crystal  theory  result
HgCdTe2(001) (P-4m2) [zincblende (100)]/CuInS2(110) (I-42d)  ML-r2SCAN+rVV10 with HSE06 band edges  valence band offset ΔEv (positive if lower in CuInS2) 0.3 eV
Se(10-10) (P3121)/Ca4P2O(001) (I4/mmm)  ML-r2SCAN+rVV10 with HSE06 band edges  valence band offset ΔEv (positive if lower in Ca4P2O) -0.1 eV
FeP2(010) (Pnnm)/WSe2(0001) (P63/mmc)  ML-r2SCAN+rVV10 with HSE06 band edges  valence band offset ΔEv (positive if lower in WSe2) -1.0 eV
Fm-3m Li2Te(110) on P4/nmm AgLaOS(001)  ML-r2SCAN+rVV10 with HSE06 band edges  valence band offset ΔEv (positive if lower in AgLaOS) -0.2 eV
BaWO4(001) (I41/a)/CoSc2O4(100) (Fd-3m)  ML-r2SCAN+rVV10 with HSE06 band edges  valence band offset ΔEv (positive if lower in CoSc2O4) -2.1 eV
SrF2(111) (Fm-3m)/Ca3PN(110) (Pm-3m)  ML-r2SCAN+rVV10 with HSE06 band edges  valence band offset ΔEv (positive if lower in Ca3PN) -7.2 eV
Fm-3m RbI(110) on P-3m1 CaMg2As2(0001)  ML-r2SCAN+rVV10 with HSE06 band edges  valence band offset ΔEv (positive if lower in CaMg2As2) -2.8 eV
CaS(100) (Fm-3m)/Bi2GeTe4(0001) (R-3m)  ML-r2SCAN+rVV10 with HSE06 band edges  valence band offset ΔEv (positive if lower in Bi2GeTe4) -0.4 eV
KBr(100) (Fm-3m)/MgTe2(110) (Pa-3)  ML-r2SCAN+rVV10 with HSE06 band edges  valence band offset ΔEv (positive if lower in MgTe2) -2.3 eV
BaTe(100) (Fm-3m)/BaGeF6(11-20) (R-3m)  ML-r2SCAN+rVV10 with HSE06 band edges  valence band offset ΔEv (positive if lower in BaGeF6) 6.1 eV
Sr2NI(10-14) (R-3m)/GaAs(100) (F-43m)  ML-r2SCAN+rVV10 with HSE06 band edges  valence band offset ΔEv (positive if lower in GaAs) -0.8 eV
GaN(110) (F-43m)/YScO3(110) (Pnma), lattice match 4  ML-r2SCAN+rVV10 with HSE06 band edges  valence band offset ΔEv (positive if lower in YScO3) 1.3 eV
Fm-3m MgS(100) on P3221 SiO2(10-10), fit 2  ML-r2SCAN+rVV10 with HSE06 band edges  valence band offset ΔEv (positive if lower in SiO2) 2.3 eV
Sb2Te3(0001) (R-3m)/Ga2O3(0001) (R-3c), lattice match 2  ML-r2SCAN+rVV10 with HSE06 band edges  valence band offset ΔEv (positive if lower in Ga2O3) 2.2 eV
P42/mnm GeO2(110) on Fm-3m Mg2Si(110)  ML-r2SCAN+rVV10 with HSE06 band edges  valence band offset ΔEv (positive if lower in Mg2Si) -3.3 eV
Fm-3m CaTe(100) on P3121 B2O3(10-11), fit 2  ML-r2SCAN+rVV10 with HSE06 band edges  valence band offset ΔEv (positive if lower in B2O3) 4.9 eV
Ba2In2O5(100) (Ima2)/LiRhO2(10-14) (R-3m)  ML-r2SCAN+rVV10 with HSE06 band edges  valence band offset ΔEv (positive if lower in LiRhO2) 0.4 eV
I41/a CaZnF4(001) on I-42d CuInSe2(110), fit 2  ML-r2SCAN+rVV10 with HSE06 band edges  valence band offset ΔEv (positive if lower in CuInSe2) -5.1 eV
SiSe2(010) (Ibam)/Si2N2O(100) (Cmc21), lattice match 4  ML-r2SCAN+rVV10 with HSE06 band edges  valence band offset ΔEv (positive if lower in Si2N2O) 2.3 eV
Im-3 IrP3(100) on I4/mmm KAgO(101)  ML-r2SCAN+rVV10 with HSE06 band edges  valence band offset ΔEv (positive if lower in KAgO) 1.9 eV
InSe(0001) (P63/mmc)/ZnGa2Te4(001) (I-4), lattice match 2  ML-r2SCAN+rVV10 with HSE06 band edges  valence band offset ΔEv (positive if lower in ZnGa2Te4) -0.9 eV
NaBr(100) (Fm-3m)/CaI2(0001) (P-3m1)  ML-r2SCAN+rVV10 with HSE06 band edges  valence band offset ΔEv (positive if lower in CaI2) 0.0 eV
Bi2GeO5(100) (Cmc21)/ZnS(110) (F-43m)  ML-r2SCAN+rVV10 with HSE06 band edges  valence band offset ΔEv (positive if lower in ZnS) -1.6 eV
AlN(11-20) (P63mc)/Mg2PN3(100) (Cmc21), lattice match 2  ML-r2SCAN+rVV10 with HSE06 band edges  valence band offset ΔEv (positive if lower in Mg2PN3) 0.1 eV
ZnGa2O4(100) (Fd-3m)/BaHCl(001) (P4/nmm)  ML-r2SCAN+rVV10 with HSE06 band edges  valence band offset ΔEv (positive if lower in BaHCl) -1.9 eV
LiCoO2(10-14) (R-3m)/AgCuS(010) (Cmcm)  ML-r2SCAN+rVV10 with HSE06 band edges  valence band offset ΔEv (positive if lower in AgCuS) -1.0 eV
P42/nmc ZrO2(100) on P4/nmm Ba2OTe(001)  ML-r2SCAN+rVV10 with HSE06 band edges  valence band offset ΔEv (positive if lower in Ba2OTe) -2.4 eV
F-43m LuNiSb(100) on P42/mnm TiO2(110)  ML-r2SCAN+rVV10 with HSE06 band edges  valence band offset ΔEv (positive if lower in TiO2) 3.2 eV
InSe(0001) (P63/mmc)/PbSe(100) (Fm-3m), lattice match 2  ML-r2SCAN+rVV10 with HSE06 band edges  valence band offset ΔEv (positive if lower in PbSe) -1.1 eV
Cu2HgSiSe4(110) (Pmn21)/SnO2(110) (P42/mnm)  ML-r2SCAN+rVV10 with HSE06 band edges  valence band offset ΔEv (positive if lower in SnO2) 2.8 eV
P-3m1 Ge2Sb2Te5(0001) on F-43m TiPtSn(100)  ML-r2SCAN+rVV10 with HSE06 band edges  valence band offset ΔEv (positive if lower in TiPtSn) 0.2 eV
Sr4P2O(101) (I4/mmm)/ScAlN2(010) (Pmc21) [wurtzite (10-10)], lattice match 2  ML-r2SCAN+rVV10 with HSE06 band edges  valence band offset ΔEv (positive if lower in ScAlN2) 1.0 eV